{"formula": "ordered Ba0.8Ca0.2Te", "sg": "I4/mmm", "xc": "ML-r2SCAN+rVV10 and r2SCAN", "highest polar LO phonon frequency [1/cm]": 172}
{"formula": "LaRbS4", "sg": "P4/nbm", "xc": "ML-r2SCAN+rVV10 and r2SCAN", "highest polar LO phonon frequency [1/cm]": 443}
{"formula": "GaMg2AgS4", "sg": "I-42m", "xc": "ML-r2SCAN and r2SCAN+rVV10", "highest polar LO phonon frequency [1/cm]": 419}
{"formula": "Al2Ba3As4", "sg": "C2/c", "xc": "ML-r2SCAN+rVV10 and r2SCAN", "highest polar LO phonon frequency [1/cm]": 354}
{"formula": "Mg3Zn3Bi4Se12", "sg": "C2/m", "xc": "ML-r2SCAN and r2SCAN+rVV10", "highest polar LO phonon frequency [1/cm]": 285}
{"formula": "Al3AsS3", "sg": "Cm", "xc": "ML-r2SCAN and r2SCAN+rVV10", "highest polar LO phonon frequency [1/cm]": 533}
{"formula": "GeOTe", "sg": "P213", "xc": "ML-r²SCAN", "highest polar LO phonon frequency [1/cm]": 714}
{"formula": "ZrRaBaO4", "sg": "I4mm", "xc": "ML-r²SCAN", "highest polar LO phonon frequency [1/cm]": 657}